{"compound": "ScZr2Ru4Ga", "space_group": "R-3m", "system": "vacancy-mediated ruthenium self-diffusion, path: the easiest", "method": "ML-r²SCAN on a learned potential's paths", "migration energy barrier [eV]": 2.46}
{"compound": "ScSn2Hg2Ge4Bi7", "space_group": "P-3", "system": "neutral tin vacancy (VSn), Sn-rich", "method": "ML-r²SCAN+rVV10", "formation enthalpy [eV]": 0.83}
{"compound": "CaAl", "space_group": "Fm-3m", "system": "(211) face", "method": "ML-DFT-r2SCAN", "E_vac − EF [eV]": 2.91}
{"compound": "anticotunnite Li2O", "system": "interstitial hydrogen (H_i), in the growth environment that most promotes this defect", "method": "ML-r²SCAN with HSE06 band edges", "remark": "further charges may be stable", "ΔHf (EF = E_VBM + Eg/2) [eV]": 2.39}